Estimated by a model fitted to DFT

When the D022 NbGa3(001)/cubic FeNi3(110) interface is calculated with estimated r2SCAN+rVV10, the work of separation per unit area is 4.11 J/m^2.
We ran estimated r2SCAN+rVV10 on the cubic HfC(100)/orthorhombic Ta3I7(001) interface (remark: this method failed a lab check: work of separation) and found that its work of separation per unit area is 0.4 J/m^2.
When P-3m1 ZrTe2(0001) on P-6m2 LiPd(10-10) is calculated with estimated r2SCAN+rVV10, the work of separation per unit area is 1.41 J/m^2.
When the cubic NiAl(110)/trigonal Li2ZrF6(10-11) interface is calculated with estimated r2SCAN+rVV10 (remark: this method failed a lab check: work of separation), the work of separation per unit area is 0.27 J/m^2.
When the hexagonal Co(10-10)/monoclinic Nb6C5(11-1) interface is calculated with estimated r2SCAN+rVV10, the work of separation per unit area is 3.35 J/m^2.
We ran estimated r2SCAN+rVV10 on the rutile RuO2(110)/fcc Pt(110) interface and found that its work of separation per unit area is 1.99 J/m^2.
We ran estimated r2SCAN+rVV10 on the NaCl-type ThGe(100)/tetragonal WSi2(001) interface and found that its work of separation per unit area is 2.32 J/m^2.
We ran estimated r2SCAN+rVV10 on the rhombohedral Bi2Te2Se(0001)/trigonal La2O3(0001) interface and found that its work of separation per unit area is 0.32 J/m^2.
When Pn-3m Cu2O(110) on R-3c PrAlO3(10-14) is calculated with estimated r2SCAN+rVV10, the work of separation per unit area is 1.23 J/m^2.
We ran estimated r2SCAN+rVV10 on the orthorhombic TiGe2(111)/tetragonal Zr5Te4(110) interface and found that its work of separation per unit area is 1.08 J/m^2.
When Al(111) on TiN(110) (rock salt structure) is calculated with estimated r2SCAN+rVV10 (remark: this method has passed no lab check, and failed one on pairs that react), the interface separation energy is 2.82 J/m^2.
When P63/mmc Cd(0001) on I41/amd YSi2(101) is calculated with estimated r2SCAN+rVV10, the work of separation per unit area is 1.24 J/m^2.
We ran estimated r2SCAN+rVV10 on I4/mmm XeF2(101) on Pcca BiGaO3(001) and found that its work of separation per unit area is 0.49 J/m^2.
When the TiSi2(001) [Cmcm]/bcc Li(110) interface is calculated with estimated r2SCAN+rVV10, the work of separation per unit area is 1.85 J/m^2.
When P63/mmc TiSe(10-10) on Fd-3m ZrMo2(100) is calculated with estimated r2SCAN+rVV10, the work of separation per unit area is 2.64 J/m^2.
We ran estimated r2SCAN+rVV10 on the cubic Fe4N(111)/trigonal TiSe2(0001) interface and found that its work of separation per unit area is 1.8 J/m^2.
When the cubic TiW(111) [bcc (111)]/C15 HfMo2(111) interface is calculated with estimated r2SCAN+rVV10, the work of separation per unit area is 5.36 J/m^2.
When P42/mnm ZnF2(101) on P2/c ZnWO4(110) is calculated with estimated r2SCAN+rVV10, the work of separation per unit area is 0.9 J/m^2.
We ran estimated r2SCAN+rVV10 on the orthorhombic FeB(210)/tetragonal BaTiO3(100) interface (remark: this method failed a lab check: work of separation) and found that its work of separation per unit area is 1.7 J/m^2.
We ran estimated r2SCAN+rVV10 on the Ti-ended TiB2(0001)/Na(110) interface (remark: this method has passed no lab check, and failed one on pairs that react) and found that its interface separation energy is 1.61 J/m^2.
When Pbam Ru5Si3(010) on I4/mmm TiAl3(112) is calculated with estimated r2SCAN+rVV10, the work of separation per unit area is 3.94 J/m^2.
When the cubic DyH2(111)/rhombohedral RbPrSe2(10-14) interface is calculated with estimated r2SCAN+rVV10 (remark: this method failed a lab check: work of separation), the work of separation per unit area is 0.69 J/m^2.
We ran estimated r2SCAN+rVV10 on the tetragonal Ti5Te4(110)/tetragonal Mn2Au(001) interface and found that its work of separation per unit area is 1.56 J/m^2.
When the hexagonal Ta3AlC2(0001)/tetragonal CuMnAs(001) interface is calculated with estimated r2SCAN+rVV10, the work of separation per unit area is 4.32 J/m^2.
We ran estimated r2SCAN+rVV10 on Pn-3m SiC2N4(100) on F-43m LiZnN(100) and found that its work of separation per unit area is 1.1 J/m^2.
When the CrB-type TaB(001)/monoclinic Y2GeO5(20-1) interface is calculated with estimated r2SCAN+rVV10 (remark: this method failed a lab check: work of separation), the work of separation per unit area is 2.01 J/m^2.
When the orthorhombic Ba2ZnAs2(010)/rock-salt MgO(100) interface is calculated with estimated r2SCAN+rVV10, the work of separation per unit area is 0.46 J/m^2.
When Ag(111) on La-ended La2SiO5(010) (X1 oxyorthosilicate structure) is calculated with estimated r2SCAN+rVV10 (remark: this method failed a lab check: a work of adhesion's change between two substrates), the interface separation energy is 0.88 J/m^2.
When the PbWO4(101)/Pd(001) interface is calculated with estimated r2SCAN+rVV10 (remark: this method failed a lab check: a work of adhesion's change between two substrates), the interface separation energy is 0.91 J/m^2.
We ran estimated r2SCAN+rVV10 on the tetragonal TiAl(110)/orthorhombic ZrPtGe(001) interface and found that its work of separation per unit area is 3.67 J/m^2.
When the SrMoO4(001)/Zr(0001) interface is calculated with estimated r2SCAN+rVV10 (remark: this method failed a lab check: a work of adhesion's change between two substrates), the interface separation energy is 2.2 J/m^2.
When Fm-3m LaH2(111) on P-3m1 SrMg2Sb2(0001) is calculated with estimated r2SCAN+rVV10 (remark: this method failed a lab check: work of separation), the work of separation per unit area is 0.97 J/m^2.